Surrogate-model predictions

4H-SiC [P63mc], N-on-Si substitution directly beside a single B atom replacing Si
functional: ML-predicted HSE06
charge-conserving binding energy for B_Si(-1) + N_Si(0) → B_Si–N_Si(-1): 0.27 eV

HfZrO4 [Pc], Al_Hf-Ge_Zr complex, an ordered alloy
functional: ML-estimated HSE06
remark: shallow levels aren't counted
ε(0/-1) above the valence band maximum: 1.07 eV